Estimates, from a fitted model

Columns: ML-estimated volume per atom [Å³/atom]; ML-estimated thermal conductivity κ [W/(m K)]; ML-estimated highest phonon frequency [cm⁻¹]
Na3O = 22.1, 71, 287
C2H7Cu7N2ICl = 13.14, 1.42, 2518
InRbBr4 = 36.9, 0.58, 225
FeSr (Pm-3m) = 31.9, 10.0, 225
Al4Yb3Ge6 = 20.4, 14.9, 322
Nb3Mg = 18.58, 15.7, 291
InNa6Te4Cl (P63mc) = 30.2, 0.66, 237
Rb6FeC2SO6 = 21.4, 0.87, 1370
Cd10H8FeS2N6O4 = 13.32, 2.65, 1791
Na3AsSe2O2 = 20.6, 1.14, 723
MnV2HPb2S9 = 21.3, 0.90, 907
KSrSbS3 = 28.3, 0.93, 333
FeTa2As2 = 15.65, 4.68, 310
CoCs3O3 = 24.8, 0.82, 654
Cs3PdF7 = 20.7, 0.69, 541
Ga12MgSb2 = 21.3, 10.8, 239
Fe15SrRb7Sm2O30 = 14.71, 2.81, 765
BaPdB2O6 = 12.59, 4.70, 1203
CoLa2S2ICl5 = 26.4, 0.83, 419
Zr0.08Ti0.92Ge = 16.26, 5.3, 348
ScP2 = 16.97, 10.8, 417
RuCa4Rb6TeO12 = 16.99, 1.52, 660
SnCe = 30.5, 5.2, 148
KGeAsSe5 = 28.3, 0.78, 319
Nb2Ca3SrO9 = 13.47, 2.03, 806
In3P2HO10 = 11.68, 2.93, 1995
Li0.88Nb3N3.51O0.49 = 10.72, 13.8, 724
AlCrMgSe4 (I-4) = 23.3, 1.49, 382
LiCoC4O4 = 16.15, 4.98, 2051
OsTlCs2F6 = 20.1, 0.82, 547
Zn6As4H14O23 = 10.48, 1.89, 2703
TbN0.95C0.05Al (P-62m) = 15.81, 16.5, 596